# Output of a DFT surrogate for possibly hypothetical materials

ML-HSE06 hybrid DFT run on SiH [P-3m1] finished: estimated band gap = 2.5 eV
ML-HSE06 hybrid DFT run on Sc6Si2SnCl6 [P1] finished: estimated band gap = 0.1 eV
ML-DD-r2SCANH with spin-orbit coupling run on Ag2SiTaSe4 [P-42m, No. 111] finished: estimated band gap = 1.2 eV
ML-HSE06 hybrid DFT run on RbNaAl2Si2 [P4mm, No. 99] finished: estimated band gap = 0.0 eV
ML-HSE06 hybrid DFT run on Ba2LaAgTi4O12 [I4/mmm, No. 139] finished: estimated band gap = 3.0 eV
ML-HSE06 hybrid DFT run on K4MgH6 [Im-3m, No. 229] finished: estimated band gap = 4.1 eV
ML-HSEsol run on CaNi15Te8S8 [C2, No. 5] finished: estimated band gap = 0.0 eV
ML-HSE06 hybrid DFT run on ZrTeO4 [P2_1/m, No. 11] finished: estimated band gap = 4.2 eV
ML-HSE06 hybrid DFT run on CoMnBeO4 [P4_122, No. 91] finished: estimated band gap = 2.4 eV
ML-G0W0 with spin-orbit coupling run on K3Pb5ThF17 [Pm] finished: estimated band gap = 6.7 eV
ML-HSE06 hybrid DFT run on Cs4Li6Mn5Br30 [R3] finished: estimated band gap = 0.4 eV
ML-DD-r2SCANH with spin-orbit coupling run on Rb2Ge2O5 [P6/mmm, No. 191] finished: estimated band gap = 6.6 eV
ML-HSE06 hybrid DFT run on RbSmP4O12 [P21/c] (remark: 4f levels left out) finished: estimated band gap = 7.6 eV
ML-HSE06 hybrid DFT run on Li6AlN3 [Pnma, No. 62] finished: estimated band gap = 3.8 eV
ML-HSE06 hybrid DFT run on ScSb3Te4Se2 [P2_1/m, No. 11] finished: estimated band gap = 0.7 eV
ML-HSE06 hybrid DFT run on Fr4InGaBr5Cl5 [P-4m2] finished: estimated band gap = 3.7 eV
ML-DD-r2SCANH with spin-orbit coupling run on Mg2Sn3O8 [C2/m, No. 12] finished: estimated band gap = 5.6 eV
ML-HSE06 hybrid DFT run on FeMn8(BF3)(BF4)7 [P1, No. 1] finished: estimated band gap = 3.5 eV
ML-HSE06 hybrid DFT run on TlCuMgGeO4 [C222_1, No. 20] finished: estimated band gap = 3.0 eV
ML-HSE06 hybrid DFT run on Ba4MgTiTa2O12 [R-3m, No. 166] finished: estimated band gap = 4.3 eV
ML-HSE06 hybrid DFT run on Ca3Mg3VCrO12 [P-1, No. 2] finished: estimated band gap = 1.5 eV
ML-HSE06 hybrid DFT run on MgZr3Zn2W2N10 [R3m, No. 160] finished: estimated band gap = 1.8 eV
ML-HSE06 hybrid DFT run on CaRhTiO6 [P312, No. 149] finished: estimated band gap = 1.5 eV
ML-HSE06 hybrid DFT run on Cs3La2PuTe6 [C2/c, No. 15] finished: estimated band gap = 1.9 eV